formula	space group	functional	remark	ω_max(Γ) [cm^-1]
K3Ba2NbO6	C2/m	ML-r2SCAN0	without LO-TO splitting	636
Ni2FeAsO6	R3	ML-r2SCAN+U	without LO-TO splitting	705
SrZn(SeO3)2	P21/c	ML-r²SCAN	without LO-TO splitting	860
SrLa2CoO6	Cmmm	ML-r2SCAN+U	without LO-TO splitting	681
Ca3La3As2PSe3	R3m	ML-r2SCAN+rVV10	without LO-TO splitting	250
BaMg6Mn5Sn3O22	P-1	ML-HSE	without LO-TO splitting	719
hafnium(IV) nitride (Hf3N4)	Cmcm	ML-r²SCAN	without LO-TO splitting	766
Sr2Ca3Sc6Co4B10	P-3m1	ML-r²SCAN	without LO-TO splitting	809
La2BeAl2O7	P-421m	ML-r²SCAN	without LO-TO splitting	904
Sr6GeO8	Fm-3m	ML-r²SCAN	without LO-TO splitting	504
Ag2GaAlO4	P2/m	ML-r²SCAN	without LO-TO splitting	724
YCuIn	P-62m	ML-r²SCAN	without LO-TO splitting	188